Neural-network predictions for possibly hypothetical materials.

## Sc2SrS4 (space group Pnma, no. 62), Cl dopant on a S site, Δμ at the growth limit of lowest defect ΔHf
ML-r²SCAN with HSE06 band edges results
remark: further charges may be stable
energy of defect formation with the Fermi level at the gap centre: -0.3 eV

## ordered Ga0.8Al0.2Sb (space group R3m, no. 160), Ge dopant on an Al site, Δμ at the growth limit of lowest defect ΔHf
ML-r²SCAN+rVV10 with HSE06 band edges results
remark: further charges may be stable
energy of defect formation with the Fermi level at the gap centre: 0.6 eV

## ordered Mg0.5Cd0.5Te (space group P3m1, no. 156), As dopant on a Te site, Δμ at the growth limit of lowest defect ΔHf
ML-r²SCAN+rVV10 with HSE06 band edges results
remark: further charges may be stable
energy of defect formation with the Fermi level at the gap centre: 0.6 eV

## SrCaO2 (space group Cmm2), As on O's site, in the growth that favours it most
ML-r²SCAN+rVV10 with HSE06 band edges results
remark: further charges may be stable
energy of defect formation with the Fermi level at the gap centre: 3.2 eV

## Al3Sr3Ge2SbO14 (space group P321, no. 150), Hf dopant on a Sb site, Δμ at the growth limit of lowest defect ΔHf
ML-r²SCAN with HSE06 band edges results
remark: further charges may be stable
energy of defect formation with the Fermi level at the gap centre: 0.4 eV

## LaCuOS (space group P4/nmm), Y on La's site, in the growth that favours it most
ML-r²SCAN with HSE06 band edges results
remark: further charges may be stable
energy of defect formation with the Fermi level at the gap centre: 0.1 eV

## SnZnCu2SeS3 (space group P1, no. 1), Ba dopant on a Zn site, Δμ at the growth limit of lowest defect ΔHf
ML-r²SCAN with HSE06 band edges results
remark: further charges may be stable
energy of defect formation with the Fermi level at the gap centre: 2.2 eV

## BaF2 (barium difluoride) (space group Fm-3m, no. 225), Sb dopant on a Ba site, Δμ at the growth limit of lowest defect ΔHf
ML-r²SCAN with HSE06 band edges results
remark: further charges may be stable
energy of defect formation with the Fermi level at the gap centre: 0.8 eV

## ordered MgSnAs0.5P1.5 (space group C2, no. 5), Sb dopant on a Sn site, Δμ at the growth limit of lowest defect ΔHf
ML-r²SCAN with HSE06 band edges results
remark: further charges may be stable
energy of defect formation with the Fermi level at the gap centre: 1.1 eV

## Np2UK2S6 (space group C2/m, no. 12), native S interstitial, Δμ at the growth limit of lowest defect ΔHf
ML-r²SCAN with HSE06 band edges results
remark: further charges may be stable
energy of defect formation with the Fermi level at the gap centre: 1.1 eV

## AlTaO4 (aluminum orthotantalate) (space group P2/c, no. 13), interstitial Li atom
an ML model of the study of a defect (r²SCAN, against HSE06's band edges, with one trapped carrier's self-interaction removed) results
remark: further charges may be stable
ΔHf of the defect at EF = E_VBM + Eg/2 in its most favorable growth limit: -0.4 eV

## CdErKTe3 (space group Cmcm, no. 63), antisite Cd on the Er sublattice, Δμ at the growth limit of lowest defect ΔHf
ML-r²SCAN+rVV10 with HSE06 band edges results
remark: further charges may be stable
energy of defect formation with the Fermi level at the gap centre: 0.2 eV